Formula  Space group  Method  ħω of the lowest plasmon [eV]
BaCaZn$_{2}$Si$_{2}$  No. 44  ML-DFT-r2SCAN  12.1
Mg$_{2}$RhAl  No. 99  ML-DFT-r2SCAN  14.2